Note: every value here is a machine-learned estimate of the named method's result; none was calculated or measured. Some random noise has been added.

Question: For a substitutional S atom at the interface that SiGe(110) forms with Ni2Si (Co2Si type) (remark: an idealized interface), what is the interfacial segregation energy in ML-r²SCAN? Answer: about -2.1 eV.
This section concerns Zn at an interstitial site at the plane of contact between Zr5Ge3 and Si(110) (remark: an idealized interface), whose interfacial dopant segregation energy in ML-r²SCAN is -2.07 eV.
Going by ML-r²SCAN, the segregation energy per atom (most stable interface position minus a position inside the semiconductor) for a single N interstitial at an interface site in the Yb/Si(111) stack (remark: an idealized interface) should be -2.6 eV.
Going by ML-r²SCAN, the dopant segregation energy (positive if the dopant prefers the semiconductor interior to every interface site) for the LaIr2/Si(110) heterointerface hosting an extra Co atom between lattice sites (remark: an idealized interface) should be -2.6 eV.
Next is Sr on SiGe(001) with substitutional P on the Si site at the interface (remark: an idealized interface), where ML-r²SCAN puts the interface segregation energy (lowest-energy interface site minus semiconductor bulk site) at -1.8 eV.
Within ML-r²SCAN, the best-site segregation energy for Sn at a site normally held by Si in the interfacial region of MoNi4/Si(111) (remark: an idealized interface) comes to about 0.0 eV.
For Si substituting for Ge at the interface of Ge(001) with an overlayer of CoSi2 (remark: an idealized interface), we find the ML-r²SCAN segregation energy (best interface site versus semiconductor bulk, negative values favour pile-up) to be -0.26 eV.
